Neural-network predictions for known or invented materials:

When a-B–P (53 at.% B and 47 at.% P, density 2.778 g/cm³) is calculated with ML-r²SCAN+rVV10 (remark: a learned potential made the glass; the potential biases the coordination), the mean coordination is 4.9. We ran ML-r²SCAN+rVV10 on a-Si–O (91 at.% Si and 9 at.% O, density 2.261 g/cm³) (remark: a learned potential made the glass; the potential biases the coordination) and found that its mean coordination is 3.8. We ran ML-r²SCAN+rVV10 on a-W–Ga–Te (35 at.% W, 16 at.% Ga and 49 at.% Te) (remark: a learned potential made the glass) and found that its mean coordination is 5.9. When W–Hf amorphous alloy (58 at.% W and 42 at.% Hf) is calculated with ML-DFT-r2SCAN (remark: a learned potential made the glass), the mean coordination is 12.7. When a-Ga–Sb–Te–Se (8 at.% Ga, 9 at.% Sb, 29 at.% Te and 54 at.% Se) is calculated with ML-r²SCAN+rVV10 (remark: a learned potential made the glass), the mean coordination is 2.4. When a-SiC (atomic ratio Si:C = 95:5, density 2.458 g/cm³) is calculated with ML-r²SCAN+rVV10 (remark: a learned potential made the glass; the potential biases the coordination), the mean coordination is 4.0. We ran ML-DFT-r2SCAN on Ni–Fe–B amorphous alloy (60 at.% Ni, 22 at.% Fe and 18 at.% B) (remark: a learned potential made the glass) and found that its mean coordination is 12.1. We ran ML-r²SCAN+rVV10 on amorphous Ge32Se55S13 (remark: a learned potential made the glass) and found that its mean coordination is 2.6. When a-Co–B–C–H (9 at.% Co, 10 at.% B, 9 at.% C and 72 at.% H, density 2.376 g/cm³) is calculated with ML-r²SCAN+rVV10 (remark: a learned potential made the glass; the potential biases the coordination), the mean coordination is 5.0. We ran ML-r²SCAN+rVV10 on Zr–Si–Sb amorphous alloy (71 at.% Zr, 18 at.% Si and 11 at.% Sb) (remark: a learned potential made the glass) and found that its mean coordination is 11.6. When a-Ge–As–Sb–Te (43 at.% Ge, 8 at.% As, 19 at.% Sb and 30 at.% Te) is calculated with ML-r²SCAN+rVV10 (remark: a learned potential made the glass), the mean coordination is 3.2. We ran ML-r²SCAN+rVV10 on amorphous C57H20Y23 at 1.927 g/cm³ (remark: a learned potential made the glass; the potential biases the coordination) and found that its mean coordination is 4.6. We ran ML-r²SCAN+rVV10 on a-Al–C–N–H (54 at.% Al, 16 at.% C, 14 at.% N and 16 at.% H, density 1.934 g/cm³) (remark: a learned potential made the glass; the potential biases the coordination) and found that its mean coordination is 4.1. We ran ML-r²SCAN+rVV10 on amorphous As36Ca41Se23 (remark: a learned potential made the glass) and found that its mean coordination is 5.4. When a-TiSiB (atomic ratio Ti:Si:B = 20:60:20, density 2.553 g/cm³) is calculated with ML-r²SCAN+rVV10 (remark: a learned potential made the glass; the potential biases the coordination), the mean coordination is 5.2. When a-Ge–As–Te–Se (18 at.% Ge, 27 at.% As, 43 at.% Te and 12 at.% Se) is calculated with ML-r²SCAN+rVV10 (remark: a learned potential made the glass), the mean coordination is 2.6. When a-Sn–Se (12 at.% Sn and 88 at.% Se) is calculated with ML-r²SCAN+rVV10 (remark: a learned potential made the glass), the mean coordination is 2.3. We ran ML-DFT-r2SCAN on Co–Ga–B amorphous alloy (82 at.% Co, 10 at.% Ga and 8 at.% B) (remark: a learned potential made the glass) and found that its mean coordination is 12.3. When Co–Cr–Zr amorphous alloy (51 at.% Co, 39 at.% Cr and 10 at.% Zr) is calculated with ML-DFT-r2SCAN (remark: a learned potential made the glass), the mean coordination is 12.5. We ran ML-r²SCAN+rVV10 on a-Zr–C–N (42 at.% Zr, 52 at.% C and 6 at.% N, density 2.849 g/cm³) (remark: a learned potential made the glass; the potential biases the coordination) and found that its mean coordination is 5.0. We ran ML-r²SCAN+rVV10 on a-In–Zr–Ge–Se (20 at.% In, 8 at.% Zr, 55 at.% Ge and 17 at.% Se) (remark: a learned potential made the glass) and found that its mean coordination is 4.5. When a-Ga–Ge–Se (15 at.% Ga, 44 at.% Ge and 41 at.% Se) is calculated with ML-r²SCAN+rVV10 (remark: a learned potential made the glass), the mean coordination is 3.3. When a-Ge–Te–Se (16 at.% Ge, 50 at.% Te and 34 at.% Se) is calculated with ML-r²SCAN+rVV10 (remark: a learned potential made the glass), the mean coordination is 2.4. When Fe–Ni–B amorphous alloy (37 at.% Fe, 34 at.% Ni and 29 at.% B) is calculated with ML-DFT-r2SCAN (remark: a learned potential made the glass), the mean coordination is 11.9. We ran ML-r²SCAN+rVV10 on a-As–Te–S (4 at.% As, 27 at.% Te and 69 at.% S) (remark: a learned potential made the glass) and found that its mean coordination is 2.1. We ran ML-r²SCAN+rVV10 on a-Si0.365C0.635:H (15 at.% H, density 1.793 g/cm³) (remark: a learned potential made the glass; the potential biases the coordination) and found that its mean coordination is 3.6. We ran ML-r²SCAN+rVV10 on a-As–Sb–Te (68 at.% As, 18 at.% Sb and 14 at.% Te) (remark: a learned potential made the glass) and found that its mean coordination is 2.9. We ran ML-r²SCAN+rVV10 on a-As–Te–Se–S (25 at.% As, 29 at.% Te, 43 at.% Se and 3 at.% S) (remark: a learned potential made the glass) and found that its mean coordination is 2.3. We ran ML-r²SCAN+rVV10 on a-As–Sb–S (15 at.% As, 24 at.% Sb and 61 at.% S) (remark: a learned potential made the glass) and found that its mean coordination is 2.5. We ran ML-r²SCAN+rVV10 on a-NbH (atomic ratio Nb:H = 60:40, density 1.704 g/cm³) (remark: a learned potential made the glass; the potential biases the coordination) and found that its mean coordination is 8.1. When a-Ge–B–Se (8 at.% Ge, 25 at.% B and 67 at.% Se) is calculated with ML-r²SCAN+rVV10 (remark: a learned potential made the glass), the mean coordination is 2.9. When a-Co–N–H (45 at.% Co, 44 at.% N and 11 at.% H, density 2.924 g/cm³) is calculated with ML-r²SCAN+rVV10 (remark: a learned potential made the glass; the potential biases the coordination), the mean coordination is 4.9.